single-layer ZrSe₂/Sb(0001) interface
functional: ML-r2SCAN+rVV10 with HSE06 band edges
remark: this method failed a lab check
n-type Schottky barrier height: 0.21 eV

single-layer WSSe (Se side down)/ZrC(100) interface
functional: ML-r2SCAN+rVV10 with HSE06 band edges
remark: this method failed a lab check
n-type Schottky barrier height: 0.66 eV

single-layer InSe/Mo(111) interface
functional: ML-r2SCAN+rVV10 with HSE06 band edges
remark: this method failed a lab check
n-type Schottky barrier height: 1.00 eV

single-layer MoSSe (S side down)/Al(100) interface
functional: ML-r2SCAN+rVV10 with HSE06 band edges
remark: this method failed a lab check
n-type Schottky barrier height: 0.39 eV

single-layer HfS₂/RuAl(110) interface
functional: ML-r2SCAN+rVV10 with HSE06 band edges
remark: this method failed a lab check
n-type Schottky barrier height: 0.46 eV

monolayer WSe2 on 1T-TaSe2
functional: ML-r2SCAN+rVV10 with HSE06 band edges
remark: this method failed a lab check
n-type Schottky barrier height: 1.43 eV

monolayer PtS2 on Zn(10-10)
functional: ML-r2SCAN+rVV10 with HSE06 band edges
remark: this method failed a lab check
n-type Schottky barrier height: 0.78 eV

single-layer InSe/Cr(100) interface
functional: ML-r2SCAN+rVV10 with HSE06 band edges
remark: this method failed a lab check
n-type Schottky barrier height: 1.09 eV

single-layer PdS₂/Zn(101̄0) interface
functional: ML-r2SCAN+rVV10 with HSE06 band edges
remark: this method failed a lab check
n-type Schottky barrier height: 0.53 eV

single-layer InSe/NbN(100) interface
functional: ML-r2SCAN+rVV10 with HSE06 band edges
remark: this method failed a lab check
n-type Schottky barrier height: 0.27 eV

single-layer WSe₂/Ru(101̄0) interface
functional: ML-r2SCAN+rVV10 with HSE06 band edges
remark: this method failed a lab check
n-type Schottky barrier height: 0.85 eV

monolayer ZrSe2 on Bi(0001)
functional: ML-r2SCAN+rVV10 with HSE06 band edges
remark: this method failed a lab check
n-type Schottky barrier height: 0.20 eV

single-layer SnO/AuAl₂(111) interface
functional: ML-r2SCAN+rVV10 with HSE06 band edges
remark: this method failed a lab check
n-type Schottky barrier height: 1.62 eV

single-layer HfSe₂/Ir(111) interface
functional: ML-r2SCAN+rVV10 with HSE06 band edges
remark: this method failed a lab check
n-type Schottky barrier height: 0.43 eV

single-layer PdSe₂/graphite interface
functional: ML-r2SCAN+rVV10 with HSE06 band edges
remark: this method failed a lab check
n-type Schottky barrier height: 0.99 eV

monolayer PbI2 on Ta2Se
functional: ML-r2SCAN+rVV10 with HSE06 band edges
remark: this method failed a lab check
n-type Schottky barrier height: -0.31 eV

single-layer InSe/HfN(100) interface
functional: ML-r2SCAN+rVV10 with HSE06 band edges
remark: this method failed a lab check
n-type Schottky barrier height: 0.43 eV

single-layer PdSe₂/VN(100) interface
functional: ML-r2SCAN+rVV10 with HSE06 band edges
remark: this method failed a lab check
n-type Schottky barrier height: 0.55 eV

single-layer PdS₂/Sb(011̄2) interface
functional: ML-r2SCAN+rVV10 with HSE06 band edges
remark: this method failed a lab check
n-type Schottky barrier height: 0.48 eV

monolayer MoSi2N4 on Ag(110)
functional: ML-r2SCAN+rVV10 with HSE06 band edges
remark: this method failed a lab check
n-type Schottky barrier height: 0.03 eV

single-layer GeS/Cr(110) interface
functional: ML-r2SCAN+rVV10 with HSE06 band edges
remark: this method failed a lab check
n-type Schottky barrier height: 1.16 eV

single-layer GaSe/Ta(111) interface
functional: ML-r2SCAN+rVV10 with HSE06 band edges
remark: this method failed a lab check
n-type Schottky barrier height: 1.78 eV

monolayer BiOBr on Al(111)
functional: ML-r2SCAN+rVV10 with HSE06 band edges
remark: this method failed a lab check
n-type Schottky barrier height: -0.36 eV

monolayer ZrS3 on Co(0001)
functional: ML-r2SCAN+rVV10 with HSE06 band edges
remark: this method failed a lab check
n-type Schottky barrier height: 0.16 eV